# Predictions of a model fitted to DFT for possibly hypothetical materials

HfSiO4 covered by NiN was studied in ML-r2SCAN (remark: a learned potential made the glass; this method failed a lab check), where its effective work function (EWF) equals 4.55 eV. Within ML-r²SCAN+rVV10, K2ZrBr4F2 in I4/mmm is found to have an effective mass of a hole (m*h) of 1.27 m0.